# Machine-learning estimates for possibly hypothetical materials

cubic SrTe(100) deposited on cubic SrTiO3(110), coincidence cell 2 by ML-r2SCAN+rVV10 -> shortest distance across the interface 2.44 Å
orthorhombic BaPd(010) deposited on β-Co(100) by ML-r2SCAN+rVV10 -> shortest distance across the interface 2.69 Å
rhombohedral As(0001) deposited on cubic BeS(110) by ML-r2SCAN+rVV10 -> shortest distance across the interface 3.25 Å
A15 Nb3Te(110) deposited on trigonal Sm2O2S(01-11), coincidence cell 2 by ML-r2SCAN+rVV10 -> shortest distance across the interface 2.06 Å